Predictions of a model fitted to DFT for possibly hypothetical materials:

| compound | space group | functional | mean electron effective mass [electron masses] |
|---|---|---|---|
| rhombohedral Ag1 Mg1 Si1 Te3 | #148 | ML-r²SCAN+rVV10 | 0.36 |
| RaSnS3 | P63/mmc | ML-r²SCAN+rVV10 | 0.270 |